Estimated by a model fitted to DFT

Q: What does ML-estimated r2SCAN+rVV10 give for YNi2 (110) [Fd-3m] covered by MoO2 (001) [P42/mnm]?
A: The work per unit area to separate the interface into two free surfaces is 2.85 J m⁻².

Task: estimate the ML-estimated r2SCAN+rVV10 result for a Tl (0001) coating on rhombohedral trifluoride-structured AlF3 (11−20) (remark: this method failed a lab check: a work of adhesion's change between two substrates).
Answer: reversible work per unit area to separate the interface into two free surfaces 0.3 J m⁻²